According to ML-r2SCAN+rVV10, the (111) surface of RhCuAl2 (space group Im-3m) has a vacuum work function of 4.6 eV.

At the ML-r2SCAN+rVV10 level, amorphous Ta2O5-TiO2-Sc2O3 (molar ratio 42.2:51.9:5.9) (remark: a learned potential made the glass) shows a Young's modulus E of 101 GPa.

At the ML-PBE0 level, Cs3SbO4 (space group P6_3mc, hexagonal) shows a static dielectric constant κ of 8.

At the ML-r²SCAN level, the BaGe6/AlP(110) contact shows an interfacial energy of 0.3 J/m2.

At the ML-r²SCAN level, ErAu2 on GaAs(110) shows an interfacial energy of 0.5 J/m2.

According to ML-r2SCAN+rVV10 with HSE06 band edges, P-4m2 InGaP2(100) [zincblende (110)] on Pnnm FeSe2(101) has a band offset VBM(InGaP2) − VBM(FeSe2) of 0.0 eV.

According to ML-r²SCAN, the (001) surface of Ba2Pt3Sn5 (space group Pnma) has a surface energy per unit area of 0.7 J/m2.

At the ML-r2SCAN+rVV10 level, hexagonal C(0001) covered by rhombohedral PdCoO2(01-12) (remark: this method failed a lab check) shows an ideal work of separation of 0.5 J/m2.

According to ML-r²SCAN, La3RhPd2 (space group Cmmm, orthorhombic) has an unscreened plasma frequency of 4.5 eV.

According to ML-r²SCAN, a dilute Mo impurity in manganese (Mn) (space group Im-3m, cubic) has a solution energy relative to the elemental solute of 0.2 eV.

At the ML-r2SCAN+rVV10 level, BiSb2Ni7F24(10-10) (space group R3m, rhombohedral) shows a surface energy per unit area of 0.5 J/m2.

According to ML-HSE, MgHgO2 (space group Cm) has an electronic dielectric constant of 4.1.